Neural-network predictions for possibly hypothetical materials (not simulated directly).

formula, space group, functional, result
SrAgH2F5, C2/c, ML-DFT-r2SCAN, electronic contribution to the dielectric constant from r2SCAN 2.3
CaCo2(PO4)2, P-3, ML-r²SCAN+U and HSE06, high-frequency dielectric constant ε∞ 2.6
neodymium aluminum molybdenum oxide (NdAlMoO6), Pna2_1, ML-DFT-r2SCAN, electronic contribution to the dielectric constant from r2SCAN 4.9
magnesium titanium nitride (MgTiN2), I4_1/amd, ML-DFT-r2SCAN, electronic contribution to the dielectric constant from r2SCAN 11
Cs2CoP4O12, P2_1/c, ML-r²SCAN+U and HSE06, high-frequency dielectric constant ε∞ 2.4
Ni3TiGeO7, I4mm, ML-DFT-r2SCAN, high-frequency dielectric constant ε∞ 5.1
strontium palladium chromium oxide (SrPdCrO6), R3, ML-DFT-r2SCAN, electronic contribution to the dielectric constant from r2SCAN 6.8
ZnAs4N2O12, P6_322, ML-DFT-r2SCAN, high-frequency dielectric constant ε∞ 3.6
ZnIn2O4, Pnma, ML-DFT-r2SCAN, electronic contribution to the dielectric constant from r2SCAN 4.3
Sc3Ga2P5O20, C222, ML-DFT-HSE06, high-frequency dielectric constant ε∞ 2.9
La3Er2Sc7O18, Aem2, ML-DFT-r2SCAN, high-frequency dielectric constant ε∞ 4.5
strontium thallium chromium oxide (Sr3TlCrO6), C2/c, ML-r²SCAN+U and PBEsol+U, high-frequency dielectric constant ε∞ 4.8